| Crystal | Theory | Contact potential [eV] |
|---|---|---|
| Ti(0001)/LiPd(10-11) junction | ML-r2SCAN+rVV10 | 0.98 |
| Sc$_{5}$Ge$_{3}$(10-10)/LaSe(100) junction | ML-r2SCAN+rVV10 | 1.21 |